ZnNi7Sn2PbO14 (P1) / ML-DFT-HSE06 / estimated Eg 2.05 eV
AgHg2GaS4 (I-42m) / ML-evGW0 / estimated Eg 1.25 eV
DyClF2 (P21/m) / ML-DFT-HSE06 (remark: 4f levels left out) / estimated Eg 6.86 eV
In4S3 (C2/m) / ML-G0W0 with spin-orbit coupling / estimated Eg 1.00 eV
Ge9H12Br2CuN4O3 (P-1) / ML-DFT-HSE06 / estimated Eg 2.38 eV
TlCuNiSc6 (F-43m) / ML-DFT-HSE06 / estimated Eg 0.00 eV
CaAlO(AsO4) (P212121) / ML-DFT-HSE06 / estimated Eg 5.19 eV
Sr4Ga6O12S (I-43m) / ML-DFT-HSE06 / estimated Eg 3.97 eV
Na2Lu2Al2MoO10 (P21/c) / ML-DFT-HSE06 / estimated Eg 3.60 eV
Li8MnFe3Br4Cl12 (P-1) / ML-DFT-HSE06 / estimated Eg 3.36 eV
Zr2PdSn2 (C2/m) / ML-DFT-HSE06 / estimated Eg 0.00 eV
Sr3Zn2Al3 (Cmcm) / ML-DFT-HSE06 / estimated Eg 0.00 eV
B2TeS2 (I41md) / ML-DD-r2SCANH with spin-orbit coupling / estimated Eg 2.77 eV
ordered K0.25Na0.75LiSe0.75S0.25 (P4/nmm) / ML-GW (G0W0@r2SCAN) / estimated Eg 4.69 eV
CSiO4 (Cmmm) / ML-G0W0 with spin-orbit coupling / estimated Eg 7.75 eV
Mg2NiF9 (P2/m) / ML-DFT-HSE06 / estimated Eg 2.74 eV